{"formula": "orthorhombic Cu3Ho2O6(021) slab", "sg": "Cmmm", "xc": "ML-r2SCAN+U+rVV10", "remark": "4f levels left out", "ionization potential [eV]": 5.57}